Rough figures, taken from calculations and perturbed at random

Compound	Case	Method	Remark	+1/0 level relative to the VBM [eV]
polar orthorhombic HfO2	Sr_Hf-Zr_Hf complex	approximate HSE06	the host may rearrange around Sr_Hf–Zr_Hf(+1)	0.48